Machine-learning estimates, not calculations

Task: estimate the ML-HSE result for the B-W pair (B_Hf–W_Hf) in m-hafnia.
Answer: binding energy (positive if they attract) (between neutral defects) 3.12 eV